crystal  symmetry  case  method  remark  transition level above valence band (+1/0) [eV]
Al2GaAgTe2As2  Cmc21, orthorhombic  Te-on-Al antisite  ML-HSE06  further charges may be stable  0.44